Machine-learning estimates, not calculations

* CaAg(010) on a LaBO$_3$(011) substrate: surrogate r2SCAN+rVV10 (remark: this method failed a lab check: work of separation) interfacial work of separation 1.34 J/m2
* In(001) on a P$_2$O$_5$(100) substrate: surrogate r2SCAN+rVV10 (remark: this method failed a lab check: work of separation) interfacial work of separation 0.24 J/m2
* Cmcm Fe3Al2Si4(001) on P6/mmm TaB2(0001): surrogate r2SCAN+rVV10 interfacial work of separation 4.54 J/m2
* Au(100) on a ThRh$_3$(110) substrate: surrogate r2SCAN+rVV10 interfacial work of separation 3.33 J/m2
* β-MoTe$_2$(001) on a Pd(111) substrate: surrogate r2SCAN+rVV10 interfacial work of separation 1.85 J/m2
* Pnma PtGe(001) on P63/mmc V2AlC(0001): surrogate r2SCAN+rVV10 interfacial work of separation 3.73 J/m2
* Pnma Co2Si(100) on I41/a CaMoO4(112): surrogate r2SCAN+rVV10 (remark: this method failed a lab check: work of separation) interfacial work of separation 1.48 J/m2
* Cmc21 BaZnF4(010) on I-42d ZnSnAs2(101): surrogate r2SCAN+rVV10 interfacial work of separation 0.38 J/m2